Values estimated by a neural network for materials that may not exist (not calculations).

ML-r2SCAN+rVV10 run on Ca2(ThN2)I2 (C2/m) finished: hole effective mass m_h* = 2.19 m0
ML-r2SCAN run on Al₅₄Nb₁₃W₁₄O₈₁ (P321, no. 150) finished: shear modulus G = 109 GPa
ML-r2SCAN run on Ba₆Ti₂Sn₁₂Ir₉Rh (P4/m, no. 83) finished: plasma energy = 2.35 eV
ML-r2SCAN+rVV10 with HSE06 band edges run on KH(110) (Fm3̄m)/Ca₂V₂O₇(001) (P1̄) heterojunction finished: valence band offset of KH with respect to Ca₂V₂O₇ = 2.40 eV